# Approximate values from a learned model for known or invented materials (not simulated directly)

1. CaLaRu6B4 (Pmmm): ML-DFT-r2SCAN 13 component of the elastic stiffness tensor in Voigt notation 137 GPa
2. Cr6MgRh5 (Immm): ML-DFT-r2SCAN 13 component of the elastic stiffness tensor in Voigt notation 112 GPa
3. InSnTaS5 (P-1): ML-DFT-r2SCAN 13 component of the elastic stiffness tensor in Voigt notation 11 GPa
4. CaAlCd3Bi7O16 (P1): ML-DFT-r2SCAN 13 component of the elastic stiffness tensor in Voigt notation 35 GPa
5. Gd4Sn2S (I-42d): ML-DFT-r2SCAN 13 component of the elastic stiffness tensor in Voigt notation 36 GPa
6. La3CoGe2P5Ru6 (P-4m2): ML-DFT-r2SCAN 13 component of the elastic stiffness tensor in Voigt notation 96 GPa
7. Zr3IrPtAuCu3 (P1): ML-DFT-r2SCAN 13 component of the elastic stiffness tensor in Voigt notation 131 GPa
8. LaSO4 (Imm2): ML-r²SCAN+U 13 component of the elastic stiffness tensor in Voigt notation 52 GPa
9. Sc6W5Ag (Immm): ML-DFT-r2SCAN 13 component of the elastic stiffness tensor in Voigt notation 91 GPa
10. KVO(GeO4) (P2_12_12_1): ML-r²SCAN+U 13 component of the elastic stiffness tensor in Voigt notation 20 GPa
11. K2MnI4 (I-42m): ML-r²SCAN+rVV10 13 component of the elastic stiffness tensor in Voigt notation 9 GPa
12. Ni2Pd9Zn (P4/mmm): ML-DFT-r2SCAN 13 component of the elastic stiffness tensor in Voigt notation 154 GPa